| crystal | space group | method | result |
|---|---|---|---|
| PtAgCl5(100) slab | Pmc2_1 | ML-DFT (r2SCAN) | estimated band gap at the surface 0.81 eV |
| MnNa2S2 | Ibam | ML-DFT (r2SCAN) | mean-field transition temperature T_MF 747 K |
| Pr7Si14Sb2Ir14Au3 | P2/m | ML-DFT (r2SCAN) | absorptive part of the interband relative permittivity at 1.25 eV 22.6 |
| Ni8Ge | I4/mmm | ML-DFT (r2SCAN) | reflectivity for light of wavelength 450 nm 61.3 % |
| NiScSb | P6_3/mmc | ML-DFT (r2SCAN) | maximum spin moment within an atomic sphere 0.20 μB |
| ReCr | Pm-3m | ML-DFT (r2SCAN) | ρ_calc 15.0 g/cm3 |
| W3CoZn3AlBa4 | P4/mmm | ML-DFT (r2SCAN) | cohesion energy 3.64 eV per atom |
| Gd2CBr | P6_3/mmc | ML-DFT (r2SCAN) | elastic constant C33 123 GPa |